Formula, Symmetry, System, Theory, Remark, Transition level above valence band (+1/0) [eV]
MgTiN2, P63/mmc, N vacancy, ML-r2SCAN with HSE06 band edges, further charges may be stable, 1.31
cubic Zn3B7O13Cl, No. 219, O-site F (FO), ML-r2SCAN with HSE06 band edges, further charges may be stable, 5.51
tetragonal Li2SnTeP4, No. 82, vacant P site (VP), ML-r2SCAN with HSE06 band edges, further charges may be stable, 0.67
tetragonal SrZnAsF, No. 129, Sr-site Er (ErSr), ML-r2SCAN with HSE06 band edges, further charges may be stable; 4f levels left out, 1.41
tetragonal CaCuSF, No. 129, Cu-site Mg (MgCu), ML-r2SCAN with HSE06 band edges, further charges may be stable, 2.70
Ag2W2Se7, P-1, interstitial Se, ML-DFT-HSE06, further charges may be stable, 0.22
trigonal AlAg2Bi2BO7, No. 164, B-site Be (BeB), ML-DFT-HSE06, further charges may be stable, 0.05
Pa2AgBi2I3O16, C2/c, O vacancy, ML-DD-RSH-CAM, further charges may be stable, 2.50